Machine-learning estimates (not simulated directly)

[ML-HSE06] SrZnAsF [P4/nmm]: ε_inf = 6.70
[ML-r²SCAN] Y2ZnS4 [#227]: ε_inf = 5.85
[ML-r²SCAN and r²SCAN+rVV10] RbNaPuS3 [#11]: ε_inf = 5.15
[ML-HSE06] Sr3SiO4Cl2 [#2]: ε_inf = 2.80
[ML-HSE06] Mg3Zr2ZnSi2O12 [#2]: ε_inf = 3.29
[ML-r²SCAN] Y5I3Br2O5 [#129]: electronic dielectric permittivity εel (r2SCAN meta-GGA) = 4.27
[ML-r²SCAN+U and HSE06] NaY2Mn3As2O12 [#36]: ε_inf = 3.53
[ML-HSE06] BaLi2Ca2PaF15 [#15]: ε_inf = 2.33